Estimated by a model fitted to DFT

{"compound": "Pd2B(010) on top of zinc pyrovanadate (110)", "method": "ML-predicted r2SCAN+rVV10", "remark": "this method failed a lab check: work of separation", "work of separation [J/m²]": 0.9}
{"compound": "AuSn4(001) on top of copper scandium oxide (10-10)", "method": "ML-predicted r2SCAN+rVV10", "remark": "this method failed a lab check: work of separation", "work of separation [J/m²]": 0.6}